Machine-learning estimates, not calculations

[ML-estimated DFT-HSE06] m-hafnium oxide, Ta_{Hf}-W_{Hf} associate: pair binding energy (positive means attraction) for Ta_{Hf}⁰ + W_{Hf}⁻ ⇌ (Ta_{Hf}-W_{Hf})⁻ = 0.17 eV